Surrogate-model predictions

Calculations on the (Ni_i + Be_Si) complex in 4H-SiC (P63mc, #186) with ML-predicted HSE06 yield a binding energy (positive if they attract) (Be_Si(-1) + Ni_i(+1) → Be_Si–Ni_i(0)) of 2.46 eV.
With surrogate r²SCAN, we obtain for interstitial Sb diffusion in trigonal GeO2 (P3121, #152) (α-quartz, q=-1) a migration barrier of 1.2 eV.